Estimated by a model fitted to DFT

Pnma iron carbide (110)/Pnnm iron diarsenide (010) interface; ML-r²SCAN+rVV10 (remark: this method failed a lab check: work of separation); work of separation 2.06 J/m²